Throughout this document, values are a machine-learned model's estimates of what the named functional would produce, not calculations or measurements. Some random noise has been added.

For reference, the estimated HSE06 defect-pair binding energy for substitutional Al on the Ge site immediately neighbouring Zr at a site normally held by Si in SiGe (remark: all defects neutral) is 0.2 eV.
The estimated HSE06 functional places the pair binding energy (neutral charge states, negative if unbound) for the Au_i defect next to Te substituting for Si in Si at 0.5 eV.
Result for germanium with the Ru_i defect sitting right next to Ba on a host lattice site, estimated HSE06 level, binding energy (neutral pair relative to its separate neutral parts, positive if bound): 2.5 eV.
Estimated HSE06 pair dissociation energy (energy needed to split the neutral pair into isolated neutral defects) for a pair of adjacent defects in Si (Fd-3m) comprising Al at an interstitial site and Na at a site normally held by Si: 4.70 eV.
For reference, the estimated HSE06 binding energy (energy released when two neutral defects form a neutral pair) for a single Ta interstitial and the Ti_Ge substitutional defect in adjacent positions in the Ge lattice is 1.4 eV.
This section concerns one Ag atom in an interstitial position attached to a vacancy with three Sb on neighbouring lattice sites in Si, whose incremental binding energy (separate cluster and interstitial minus the combined complex, all neutral) in estimated HSE06 is about 3.1 eV.
Density functional theory with estimated HSE06 puts the neutral-pair binding energy for a defect pair in SiGe, ordered as zinc blende (the real alloy is random) with one H atom in an interstitial position next to a single La atom replacing Ge at 2.4 eV.
